Formula & Space group & Case & Functional & Remark & Result \\
\hline
AlInY & #129 & - & ML-r2SCAN & - & predicted bandgap energy 0.00 eV \\
InAs/In$_{0.375}$Al$_{0.625}$As$_{0.375}$Sb$_{0.625}$ interface, strained to InAs (110) & - & - & ML-HSE06 + SOC & this method failed a lab check & conduction band offset (second layer relative to the first layer) 1.14 eV \\
glassy Zn$_{0.5}$Sn$_{0.31}$Si$_{0.19}$O$_{1.5}$ & - & - & ML-r2SCAN+rVV10 & a learned potential made the glass & mass per unit volume 5.32 g/cm3 \\
TiBe$_{3}$MgB$_{3}$Sb$_{3}$O$_{18}$ & #188 & - & ML-r2SCAN, quasi-harmonic to first order & - & mean linear thermal expansion coefficient at 300 K from r2SCAN 3.2 ×10⁻⁶ K⁻¹ \\
RhCoKSi$_{2}$ & #119 & - & ML-r2SCAN & - & B$_{0}$ 47.8 GPa \\
a-SiO$_{2}$/(Na,La)O$_{x}$/a-HfO$_{2}$ (Na:La = 50:50 in the interlayer) & - & - & ML-r2SCAN & a learned potential made the glass; this method failed a lab check; the HfO2 is largely crystalline & gate threshold voltage shift -1.192 V \\
ZrSi2 on ZnO(000-1) & - & - & ML-r2SCAN & - & interfacial energy γ -2.94 J m-2 \\
Al4SiAs2Te & I-4 & - & ML-HSE06 & - & predicted bandgap energy 1.61 eV \\
film of Ar(100) (Fm$\bar{3}$m) on CaF$_{2}$(110) (Fm$\bar{3}$m), fit 4 & - & - & ML-r2SCAN+rVV10 with HSE06 band edges & - & valence band offset (film relative to the substrate) -2.30 eV \\
Cs$_{2}$Te$_{3}$(3 1 0) slab & #62 & - & ML-r2SCAN+rVV10 & - & specific surface energy 0.26 J m-2 \\
Ti(0001) (P6$_{3}$/mmc) deposited on As$_{2}$Te$_{3}$(100) (C2/m) & - & - & ML-r2SCAN+rVV10 & this method failed a lab check & W$_{sep}$ 2.96 J m-2 \\
Li2CdSiTe2S2 & C2 & (11-1) surface & ML-r2SCAN+rVV10 & - & ionization potential 5.62 eV \\
glassy hafnium germanium oxynitride (Ge/(Hf+Ge) = 0.08, N/(N+O) = 0.22) & - & - & ML-r2SCAN+rVV10 & a learned potential made the glass & tensile modulus 154 GPa \\
Cu$_{2}$MgHf$_{9}$N$_{10}$O$_{5}$ & #173 & - & ML-r2SCAN & - & directionally averaged lattice thermal conductivity κ$_{l}$ at 300 K for a monoisotopic composition (Peierls–Boltzmann equation, r2SCAN) 3.7 W m⁻¹ K⁻¹ \\
CrSr$_{2}$MgO$_{5}$ & #140 & - & ML-r2SCAN+U and HSE06 & - & electronic part of the relative permittivity (ε$_{el}$) 3.67 \\
Ru$_{2}$ScSi$_{2}$ & #57 & - & ML-r2SCAN & - & predicted bandgap energy 0.00 eV \\
MnGa(001) (P4/mmm) deposited on MgF$_{2}$(110) (P4$_{2}$/mnm) & - & - & ML-r2SCAN+rVV10 & this method failed a lab check & W$_{sep}$ 0.67 J m-2 \\
CrFeO4 & Cc & - & ML-r2SCAN+U & - & shear modulus μ 58 GPa \\
PdGa deposited on AlAs(001) & - & - & ML-r2SCAN with HSE06 band edges & this method failed a lab check & Schottky barrier height for electrons 0.99 eV \\
MoAgRbS$_{4}$(1 0 0) slab & #85 & - & ML-r2SCAN+rVV10 & - & specific surface energy 0.24 J m-2 \\
amorphous Fe74Hf26 oxide & - & - & ML-r2SCAN+rVV10 & a learned potential made the glass & mass per unit volume 6.69 g/cm3 \\
Li$_{7}$Ba & #225 & - & ML-r2SCAN & - & predicted bandgap energy 0.00 eV \\
In$_{5}$Zr$_{3}$Ac$_{2}$ & #72 & - & ML-r2SCAN & - & ΔH$_{f}$ -0.44 eV atom⁻¹ \\
YSi on diamond(001) & - & - & ML-r2SCAN with HSE06 band edges & this method failed a lab check & Schottky barrier height for electrons 4.31 eV \\
In0.5Al0.5As/In0.1875Al0.625Ga0.1875As0.4375Sb0.5625 on GaSb(001) & - & - & ML-HSE06 + SOC & this method failed a lab check & valence band offset (first layer relative to the second layer) -0.28 eV \\
glassy Sn$_{0.52}$Ga$_{0.4}$In$_{0.08}$O$_{1.76}$ & - & - & ML-r2SCAN+rVV10 & a learned potential made the glass & tensile modulus 129 GPa \\
W$_{3}$Bi$_{2}$TlNbCs$_{2}$O$_{18}$ & #2 & - & ML-r2SCAN+U & - & B$_{0}$ 48.6 GPa \\
Cr$_{2}$Sb$_{3}$P$_{15}$Ru$_{3}$W & #15 & - & ML-r2SCAN & without LO-TO splitting & ω$_{max}$(Γ) 471 1/cm \\
Zn$_{8}$Sb$_{2}$Mo$_{3}$O$_{6}$F$_{26}$ & #62 & - & ML-HSE06 & - & electronic part of the relative permittivity (ε$_{el}$) 2.70 \\
SiOs$_{3}$C(2 2 1) slab & #221 & - & ML-r2SCAN+rVV10 & - & workfunction 5.13 eV \\
RhCo$_{2}$Ca$_{2}$ & #71 & - & ML-r2SCAN & - & predicted bandgap energy 0.00 eV \\
C$_{24}$H$_{12}$Br$_{4}$O$_{8}$S$_{8}$ & #12 & - & ML-r2SCAN+rVV10 & - & predicted bandgap energy 1.48 eV \\